Estimates, from a fitted model

Columns: ML-estimated atomic volume [Å³]; ML-estimated bulk modulus [GPa]; ML-estimated formation enthalpy [eV atom⁻¹]; ML-estimated thermal conductivity [W/m·K]
Sr0.1Y0.9 = 34.7 35.5 -0.04 3.90
Mg6Si3Cu3P4As6 = 19.69 65 -0.46 2.46
Ag2H12C5Br3N = 12.47 12.5 -0.15 0.84
Mn2Co3Ge8 = 14.65 128 -0.16 11.8
Ba3Tb0.38B0.62Ru2O9 [P63/mmc] = 14.15 105 -2.45 1.58
Yb2Pd2Rh = 18.36 125 -0.79 21.5
HoSb2 = 26.6 63 -0.83 11.8
Rb2H6MnP2O8 = 12.40 31.5 -1.74 1.06
BePt0.2Ni0.8 = 9.41 188 -0.49 70
B12I12Na2O17Se8 = 23.2 16.9 -1.37 1.77
Sr5Ir2O9 = 14.19 144 -2.35 2.36
SrNdGaO4 = 13.25 139 -3.12 2.82
monoclinic K4In2Ge8O21 [P21/c] = 14.76 66 -2.02 2.32
CeP3C3NClO13 = 15.27 32.9 -2.12 3.05
SmTiBrO3 = 16.20 83 -3.28 2.09
Sr7Re6O21 = 12.65 179 -2.39 12.4
NaGaCuF6 = 12.06 56 -2.62 2.80
I6K4O24Te3 = 16.25 35.1 -1.03 1.01
LiP3 = 19.75 31.6 -0.35 8.9
Zn0.8Sr0.2S = 21.0 62 -1.28 1.71
ErH5C4MoN2O7 = 11.60 28.2 -1.18 1.88
AgGdPb = 24.9 64 -0.47 1.76
HfCu2O4 = 10.97 145 -2.07 3.51
Ca3MgGeN4 = 14.35 105 -1.00 3.15
Sr2VClO4 = 17.09 56 -3.02 2.43
La3Cd2I = 31.6 44.1 -0.67 9.1
SrHo0.7Tb1.3Fe2O7 = 12.32 160 -2.92 3.40
Cs2LiI3 = 42.7 13.1 -1.68 0.55
Cs3Sm9B8O27 = 13.85 92 -3.28 1.72
YTe2Cs = 38.8 28.9 -1.63 1.36
Si9MoH5O3F3 = 14.92 30.0 -1.06 3.19
FeCo2CO5 = 10.23 128 -1.46 3.34